# Predictions of a model fitted to DFT for real and hypothetical materials (not calculations)

vanadium manganese silicide (V2MnSi6) (space group Imma), (011) face / ML-r²SCAN / surface energy γ 1.9 J m-2
BMn2NiSi2 (space group P4/mmm) / ML-r²SCAN / modulus of elasticity in shear 95 GPa
Mg in Cu at 700 K / ML-r²SCAN / ΔG_seg (bulk → GB) -0.5 eV
titanium sulfide (TiS2) (space group R-3m), P(S) center, in the growth that favours it most / ML-r²SCAN+rVV10 with HSE06 band edges (remark: further charges may be stable) / defect formation energy with EF halfway between the VBM and CBM 1.7 eV
zirconium sulfide (ZrS3) (space group P21/m), P(S) center / ML-HSE06 (remark: further charges may be stable) / ε(-/0) − Ev 1.3 eV
Fe2P(331) surface (space group Fd-3m) / ML-r²SCAN / work function Φ 4.4 eV
FrCuF4 (space group P4/mbm) / ML-r²SCAN / E_f -2.2 eV per atom
CaZrP2 (space group I41/amd), (100) surface / ML-r²SCAN / work function Φ 4.1 eV
Dy3InO6 (space group R-3), (0001) surface / ML-r²SCAN / surface energy γ 1.4 J m-2
amorphous As50Ge13Se24Te13 / ML-r²SCAN+D3 (remark: a learned potential made the glass) / energy of formation 0.0 eV per atom
Bi4GeHg2 (space group P-42m), neutral V(Hg) center, Hg-rich / ML-r²SCAN+rVV10 / E_f 0.5 eV
β-Al0.5In0.5GaO3/β-In0.25Ga1.75O3 on β-Al0.25In0.25Ga1.5O3(001) / an ML model of a dielectric-dependent hybrid+SOC (remark: this method failed a lab check) / ΔEv (first layer relative to the second layer) 0.2 eV
junction between In0.0625Al0.1875Ga0.75Sb and Cd0.6875Mg0.3125Se0.9375Te0.0625 grown on GaSb(110) / ML-HSE06+SOC (remark: this method failed a lab check) / ΔEv (first layer relative to the second layer) 1.6 eV
AlBMnO5 (space group P21/c), neutral V(O) center, O-rich / ML-r²SCAN+U / E_f 2.7 eV
A15 Nb, yttrium dissolved at low concentration / ML-r²SCAN / ΔH_sol (elemental solute reference) 1.3 eV
ordered La3SbSe1.5S0.5(100) surface (space group C2/m) / ML-r²SCAN+rVV10 / surface energy γ 0.7 J m-2
amorphous As40Al39Sc21 oxide / ML-r²SCAN (remark: a learned potential made the glass) / predicted bandgap with tail states 3.8 eV
aluminum carbide (AlC) (space group P-6m2), (0001) face / ML-r²SCAN / work function Φ 3.9 eV
TbZn(110)/CaSe(100) / ML-r²SCAN+rVV10 with HSE06 band edges (remark: this method failed a lab check; 4f levels left out) / Schottky barrier Φn 0.4 eV
Ge(001)–Hf2Pd interface / ML-r²SCAN / areal energy density of the interface 0.3 J m-2
KCdI3 (space group F-43m) / ML-HSE06 / predicted E_gap 3.0 eV
NaLu3S6 (space group C2/c) / ML-r²SCAN / predicted E_gap 1.9 eV
Mo2O18Si3W4 (space group R3m), O(W) center, in the growth that favours it most / ML-r²SCAN with HSE06 band edges (remark: further charges may be stable) / defect formation energy with EF halfway between the VBM and CBM 4.6 eV
Al6Te3OsS5 (space group Cm) / ML-r²SCAN+rVV10 / E_f -0.8 eV per atom
GaN(0001)–ZrAl3 interface / ML-r²SCAN with HSE06 band edges (remark: this method failed a lab check) / Schottky barrier Φn 0.4 eV
Ti12Fe2PdPt (space group I-4) / ML-r²SCAN / bulk modulus 135 GPa
rubidium aluminum oxide (RbAlO2) (space group Fd-3m), at 300 K / ML-r²SCAN / κL (isotopically pure) 2.5 W/(m·K)
CuPd(110) bonded to La2O3(0001) (A-type sesquioxide type) / ML-r²SCAN+rVV10 with HSE06 band edges / Schottky barrier Φn 2.7 eV
amorphous 68.4SiO2–31.6La2O3 (mol%) / an ML model of a learned potential / ρ 4.5 g/cm³
amorphous Nb45Sn30In25 oxide / ML-r²SCAN (remark: a learned potential made the glass) / static k value 18
amorphous 72.6TiO2–27.4Li2O (mol%) / ML-r²SCAN (remark: a learned potential made the glass) / static k value 22
calcium hafnium zirconium nitride (CaHf2ZrN4) (space group P63/mmc), (0001) face / ML-r²SCAN / work function Φ 3.3 eV